Estimated by a model fitted to DFT

Formula	Method	Remark	Work of separation [J/m²]
Al(110) [Fm-3m]/SrZrO3(100) [Pm-3m]	estimated r²SCAN+rVV10	this method failed a lab check: work of separation	1.76
YCu5(10-10) [P6/mmm]/SrNb4O6(001) [P4/mmm]	estimated r²SCAN+rVV10	-	1.91
R-3m Bi(0001) on Pnnm OsP2(010)	estimated r²SCAN+rVV10	this method failed a lab check: work of separation	0.8
LiGa(100) [Fd-3m]/Cd(10-11) [P63/mmc]	estimated r²SCAN+rVV10	-	1.42
CuZn(110) on ZrO2(001) (baddeleyite structure)	estimated r²SCAN+rVV10	this method failed a lab check: a work of adhesion's change between two substrates	0.89
Zr(0001) in contact with SnO2(101)	estimated r²SCAN+rVV10	this method failed a lab check: a work of adhesion's change between two substrates	6.05
LiZnN(110) [F-43m]/NaO(10-10) [P-62m]	estimated r²SCAN+rVV10	-	1.37
F-43m ZnSe(111)A on F-43m AlAs(111)A	estimated r²SCAN+rVV10	-	1.05
CoSi(111) [P213]/Rb2S(111) [Fm-3m]	estimated r²SCAN+rVV10	this method failed a lab check: work of separation	0.57
Pm-3m PdCu3(111) on P-3m1 Pr2O2S(0001)	estimated r²SCAN+rVV10	this method failed a lab check: work of separation	1.17
PtCoO2(01-12) [R-3m]/IrO2(100) [P42/mnm]	estimated r²SCAN+rVV10	-	2.15
Zr2Si(001) [I4/mcm]/BAs(100) [F-43m]	estimated r²SCAN+rVV10	this method failed a lab check: work of separation	3.53